Estimated by a model fitted to DFT

## ordered Hf₀.₅Zr₀.₅O₂ [No. 7], Na_Hf-Li_Zr associate, ordered alloy
ML-HSE06 hybrid DFT results
remark: shallow levels aren't counted
transition level ε(+1/0) measured down from the CBM: 4.92 eV

## monoclinic hafnium(IV) oxide, I_O-Cd_Hf associate
ML-estimated HSE06 hybrid DFT results
complex binding energy (> 0 is attractive) for n-type limit, E_F = E_c: 0.69 eV

## wurtzite gallium mononitride [No. 186], interstitial Cu (Cuᵢ) diffusion, 2+ charge state
ML-predicted r2SCAN meta-GGA results
migration barrier: 0.78 eV

## SiC [P63mc], As migration by the vacancy mechanism, 4H, on C's site, paired with a vacancy of C, charge -2
ML-predicted r2SCAN meta-GGA results
migration barrier: 3.42 eV

## alpha-aluminum(III) oxide [No. 167], V_O-Sn_Al associate
surrogate HSE06 hybrid DFT results
complex binding energy (> 0 is attractive) for Sn_Al⁰ + V_O⁰ ⇌ (Sn_Al-V_O)⁰: 2.37 eV

## zinc-blende indium monophosphide, Zr_In-O_P associate
ML-predicted HSE06 hybrid DFT results
remark: shallow levels aren't counted
transition level ε(+1/0) measured from the VBM: 0.97 eV

## diamond cubic elemental silicon [No. 227], substitutional vanadium impurity next to a substitutional Be impurity
ML-predicted HSE06 hybrid DFT results
complex binding energy (> 0 is attractive) for Be_Si⁻² + vanadium_Si⁺¹ ⇌ (Be_Si-vanadium_Si)⁻¹: 1.27 eV

## beta-gallium sesquioxide, Mnᵢ-V_Ga associate
ML-estimated HSE06 hybrid DFT results
complex binding energy (> 0 is attractive) for neutral pair from neutral constituents: 7.39 eV

## alpha-quartz SiO2 [P3221], interstitial K next to interstitial Na
ML-predicted HSE06 hybrid DFT results
complex binding energy (> 0 is attractive) for Kᵢ⁻¹ + Naᵢ⁺¹ ⇌ (Kᵢ-Naᵢ)⁰: 1.94 eV